Predictions of a model fitted to DFT:

LuP2O2N3 (space group Pnma, #62) was studied in ML-r²SCANh, where its static k value equals 10.6.